Machine-learning estimates, not calculations

beta-Ga2O3 (C2/m), Hf on Ga's site next to interstitial Cr by ML-HSE06 => E_bind (isolated defects minus complex) for Fermi level at the host's own trapped hole's level -1.22 eV
hexagonal gallium nitride, Hf–N complex (Hf_{Ga}–N_{Ga}) by estimated HSE06 => E_bind (isolated defects minus complex) for (Hf_{Ga}-N_{Ga})^- formed from Hf_{Ga}^+ + N_{Ga}^- + e⁻ 1.39 eV
α-alumina, Ag–Sn complex (Ag_{Al}–Sn_{Al}) by ML-HSE06 => E_bind (isolated defects minus complex) for Fermi level at the conduction band minimum -0.42 eV
β-silicon nitride, Cd–O complex (Cd_{Si}–O_{i}) by ML-predicted HSE06 => E_bind (isolated defects minus complex) for Fermi level at the valence band maximum 0.99 eV
monoclinic HfO2 (P21/c), Nb on Hf's site next to Ti on Hf's site by ML-HSE06 => E_bind (isolated defects minus complex) for (Nb_{Hf}-Ti_{Hf})^+ formed from Nb_{Hf}^+ + Ti_{Hf}^0 0.08 eV
monoclinic ZrO2 (P21/c), Hf on Zr's site next to interstitial Mn by ML-estimated HSE06 => E_bind (isolated defects minus complex) for (Hf_{Zr}-Mn_{i})^0 formed from Hf_{Zr}^0 + Mn_{i}^0 0.04 eV
4H-silicon carbide, Sc–H complex (Sc_{C}–H_{i}) by surrogate HSE06 => E_bind (isolated defects minus complex) for (Sc_{C}-H_{i})^0 formed from Sc_{C}^- + H_{i}^+ 1.96 eV
zinc-blende Si0.5Ge0.5, Sn on the Ge site neighboring vanadium in an interstitial position, alloy with ordered site occupancy by estimated HSE06 => E_bind (isolated defects minus complex) for (Sn_{Ge}-vanadium_{i})^2+ formed from Sn_{Ge}^0 + vanadium_{i}^2+ 0.14 eV
w-aluminum nitride, Co in an interstitial position neighboring vanadium in an interstitial position by ML-predicted HSE06 => E_bind (isolated defects minus complex) for (Co_{i}-vanadium_{i})^4+ formed from Co_{i}^2+ + vanadium_{i}^2+ -1.23 eV
h-BN (P63/mmc), Hf on B's site next to Ti on B's site by ML-predicted HSE06 => E_bind (isolated defects minus complex) for neutral pair from neutral constituents 1.54 eV
c-indium oxide, Ca–Ca complex (Ca_{In}–Ca_{In}) by surrogate HSE06 => E_bind (isolated defects minus complex) for neutral pair from neutral constituents 0.9 eV
rutile germanium dioxide (P4_2/mnm), Be–Be complex (Be_{Ge}–Be_{i}) by ML-estimated HSE06 => E_bind (isolated defects minus complex) for (Be_{Ge}-Be_{i})^+ formed from Be_{Ge}^- + Be_{i}^2+ 1.98 eV